Predictions of a model fitted to DFT:

Within ML-r2SCAN+rVV10, amorphous PZnOx (P:Zn = 61:39) (remark: a learned potential made the glass) is found to have a density of 3.3 g cm⁻³.
Within ML-r2SCAN+rVV10 with HSE06 band edges, a missing Be atom (VBe) in KLiBeS2 [I-4m2] (remark: further charges may be stable) is found to have a (0/+) donor level above the valence band of 0.6 eV.
Within ML-r²SCAN, the (111) surface of Fe9(PO4)8 [P-1] is found to have an ionisation energy of 5.8 eV.
a-Zr0.9Sr0.1O1.9 on an InP substrate was studied in ML-r2SCAN with hybrid band edges (remark: a learned potential made the glass; this method failed a lab check), where its electron tunneling barrier equals 2.2 eV.
Within ML-r²SCAN, the (112) surface of Rb16Hg5Te8 [P4/mmm] is found to have an ionisation energy of 2.9 eV.
Within ML-r2SCAN with HSE06's shift, amorphous AlHfTiZrOx (Al:Hf:Ti:Zr = 31:31:21:17) (remark: a learned potential made the glass; this method failed a lab check) is found to have a predicted Tauc band gap of 4.4 eV.
Within ML-r²SCAN, niobium arsenide (NbAs) [I41md] is found to have an orientation-averaged linear expansion coefficient α(300 K) of 6 ppm/K.
Within ML-r²SCAN, Pa3Hf2P5 [R-3m] is found to have a bulk modulus of 138 GPa.
amorphous AlSiTaOx (Al:Si:Ta = 66:30:4) was studied in an ML model of a learned potential, where its density equals 2.9 g cm⁻³.
Within ML-r²SCAN, Ba2Y2Al7P7O25 [I-4m2] is found to have a ΔEf of -2.9 eV per atom.
monolayer MoS2 on Zn(0001) was studied in ML-r2SCAN+rVV10 with HSE06 band edges (remark: this method failed a lab check), where its ΦBn equals 0.4 eV.
SrLaAlHfO6 [R3] was studied in ML-HSE, where its predicted energy band gap equals 6.1 eV.
Within ML-HSE, Sc2HfPt3SnSb2 [P-4m2] is found to have a predicted energy band gap of 1.0 eV.
A neutral O vacancy in Ba3Nb5O14N [Pc] (O-rich) was studied in ML-r²SCAN, where its defect formation enthalpy ΔHf equals 5.0 eV.
Within ML-r²SCAN, Pd2GaAl2 [R-3m] is found to have a shear elastic modulus of 57 GPa.
Within ML-r2SCAN+rVV10, the (010) surface of TiV2Si6 [C222] is found to have a work function Φ of 4.0 eV.
ML BiOI/VTe2 was studied in ML-r2SCAN+rVV10 with HSE06 band edges (remark: this method failed a lab check), where its ΦBn equals 0.0 eV.
cubic Li2S(110) on top of FeB-type ZrGe(001) was studied in ML-r2SCAN+rVV10 (remark: this method failed a lab check), where its work of separation equals 1.0 J m⁻².
Within ML-r2SCAN+D3, amorphous Si–As–Te–S (11 at.% Si, 12 at.% As, 25 at.% Te and 52 at.% S) (remark: a learned potential made the glass) is found to have a predicted electronic gap not counting tail states of 1.6 eV.
MoCrC [P21/c] was studied in ML-r²SCAN, where its predicted energy band gap equals 0.0 eV.
HgCuSi2O6 [C2/c] was studied in ML-HSE, where its predicted energy band gap equals 3.8 eV.
Within ML-r2SCAN with HSE06 band edges, the ZrNi2Si2/Ge(111) interface (remark: this method failed a lab check) is found to have a ΦBn of 0.6 eV.
amorphous Si-Ti-O-N (cation ratio Si:Ti = 52:48, N/(N+O) = 0.5) was studied in ML-r2SCAN with HSE06's shift (remark: a learned potential made the glass; this method failed a lab check), where its predicted Tauc band gap equals 3.3 eV.
A N-for-As substitution (NAs) in SrGa2As2 [P2/m] (in the growth that favours it most) was studied in ML-r2SCAN with HSE06 band edges (remark: further charges may be stable), where its E_form (EF at midgap) equals 1.6 eV.